| formula | symmetry | system | functional | remark | result |
|---|---|---|---|---|---|
| Pt(001)/YTaO4(010) interface | - | - | ML-r²SCAN+rVV10 with HSE06 band edges | - | ΦBn 1.87 eV |
| Cu3Au(111)/1L-ZrS3 contact | - | - | ML-r²SCAN+rVV10 | - | ideal work of separation (unrelaxed) 1.08 J/m^2 |
| Tl3RhO6 | Ia-3 | O diffusion via vacancies, ion charge: -2, path: the easiest | ML-r²SCAN on a learned potential's paths | - | barrier height for migration 0.80 eV |
| Mn3Al2Si3O12 | Ia-3d | - | ML-r²SCAN+U | - | estimated band-gap energy 4.44 eV |
| Li2Sc2SiGePt3Rh4 | Amm2 | - | ML-r2SCAN meta-GGA | - | orientation-averaged linear expansion coefficient α(300 K) 10.3 ×10⁻⁶ K⁻¹ |
| YGaxSc1−xO3 (x = 0.25)/KTaO3 heterostructure on LaLu0.75Y0.25O3(001) | - | - | an ML model of a dielectric-dependent hybrid with spin–orbit coupling | this method failed a lab check | conduction band offset ΔEc (positive if lower in YGa0.25Sc0.75O3) -2.42 eV |
| BL InSeI | - | - | ML-r²SCAN+rVV10 | this method failed a lab check | ideal work of separation 0.205 J/m^2 |
| CuNiO | R3 | - | ML-r2SCAN meta-GGA | - | estimated band-gap energy 0.00 eV |